Surrogate-model predictions (not simulated directly).

| Crystal | Space group | Case | Method | Result |
|---|---|---|---|---|
| orthorhombic Sc3NbSb4(201) slab | Cmmm | - | ML-r2SCAN meta-GGA | adsorption energy of O by r2SCAN -1.1 eV |
| Nb5As4 | I4/m | (110) surface | an ML model of the study of adsorption in HSE06 (starting from r²SCAN's structures) | adsorption energy of C by HSE06 3.3 eV |
| orthorhombic TaRh4In3(110) slab | Pmmn | - | ML-RPBE | adsorption energy of H by RPBE -0.3 eV |
| orthorhombic In3SbP2(010) slab | Immm | - | ML-BEEF-vdW, on RPBE's structures | adsorption energy of O by BEEF-vdW 0.5 eV |
| orthorhombic CaMgZnNi(100) slab | P212121 | - | ML-RPBE | adsorption energy of H by RPBE -0.4 eV |
| orthorhombic U3La4Ge4(121) slab | Immm | - | ML-RPBE | adsorption energy of NH by RPBE -1.5 eV |
| hexagonal HfFeAg6(10-11) slab | P63/mmc | - | ML-r2SCAN meta-GGA | adsorption energy of C by r2SCAN 2.6 eV |
| orthorhombic YbPdInGa(001) slab | Pnma | - | an ML model of the study of adsorption in HSE06+D4 (starting from r²SCAN's structures) | adsorption energy of CH3 by HSE06+D4 0.5 eV |
| Cd2Sc2O5 | Pbam | (010) surface | ML-RPBE | adsorption energy of N by RPBE 2.5 eV |
| tetragonal Zr2CoRh2(112) slab | I4/mmm | - | ML-RPBE | adsorption energy of H by RPBE -0.6 eV |
| orthorhombic Mn5Al6(100) slab | Immm | - | an ML model of the study of adsorption in HSE06+D4 (starting from r²SCAN's structures) | adsorption energy of O by HSE06+D4 -1.5 eV |
| orthorhombic Ag2GeTe3(101) slab | Imm2 | - | an ML model of the study of adsorption in HSE06+D4 (starting from r²SCAN's structures) | adsorption energy of OH by HSE06+D4 0.4 eV |
| trigonal BiPd2Te3(0001) slab | P-3m1 | - | ML-r2SCAN meta-GGA | adsorption energy of O by r2SCAN 1.6 eV |
| monoclinic Cd2V2S7(110) slab | C2/m | - | ML-RPBE | adsorption energy of CH3 by RPBE 1.0 eV |
| Y3Ga3Co2BPt | Cmcm | (110) surface | ML-RPBE | adsorption energy of OH by RPBE -1.6 eV |
| orthorhombic AlTa7N8(210) slab | Pbcm | - | an ML model of the study of adsorption in HSE06+D4 (starting from r²SCAN's structures) | adsorption energy of OH by HSE06+D4 -2.1 eV |
| tetragonal BeMo15Sn4(115) slab | P4/mmm | - | ML-RPBE | adsorption energy of OH by RPBE -1.1 eV |
| hexagonal titanium(II) sulfide(12-31) slab | P-6 | - | ML-RPBE | adsorption energy of H by RPBE -0.8 eV |
| monoclinic CoC4(100) slab | C2/m | - | ML-RPBE | adsorption energy of C by RPBE 3.5 eV |
| orthorhombic Sb3GaC(130) slab | Cmcm | - | ML-BEEF-vdW, on RPBE's structures | adsorption energy of CO by BEEF-vdW -0.5 eV |
| Sc4Hf3O12 | R-3 | (0001) surface | ML-RPBE | adsorption energy of Cl by RPBE 1.1 eV |
| tetragonal Cr4AlIr4(001) slab | P-4m2 | - | an ML model of the study of adsorption in HSE06+D4 (starting from r²SCAN's structures) | adsorption energy of F by HSE06+D4 -1.0 eV |
| monoclinic Ni5PtSnSi2(111) slab | Pm | - | ML-r2SCAN meta-GGA | adsorption energy of H by r2SCAN -0.7 eV |
| rhombohedral Sc3Rh4Ge(01-18) slab | R-3m | - | an ML model of the study of adsorption in HSE06+D4 (starting from r²SCAN's structures) | adsorption energy of O by HSE06+D4 -1.8 eV |
| monoclinic AgIn2AsSe2(11-1) slab | Cc | - | ML-RPBE | adsorption energy of H by RPBE 0.5 eV |
| Au5Ge2Si | I4/mcm | (100) surface | ML-RPBE | adsorption energy of CH3 by RPBE 0.7 eV |
| HfBP | Pnma | (210) surface | ML-RPBE | adsorption energy of O by RPBE -1.4 eV |
| Nb3S | Cmcm | (010) surface | ML-RPBE | adsorption energy of O by RPBE -2.1 eV |
| rhombohedral ReCo3Al4(21-31) slab | R-3m | - | ML-RPBE | adsorption energy of H by RPBE -0.7 eV |
| cubic Ca2Ir6B(311) slab | Fm-3m | - | ML-r2SCAN meta-GGA | adsorption energy of OH by r2SCAN -1.3 eV |
| orthorhombic NbGa(010) slab | Cmmm | - | an ML model of the study of adsorption in HSE06 (starting from r²SCAN+rVV10's structures) | adsorption energy of CO by HSE06 -1.4 eV |
| rhombohedral Zr2Fe3Cu(10-14) slab | R-3m | - | ML-RPBE | adsorption energy of N by RPBE -2.1 eV |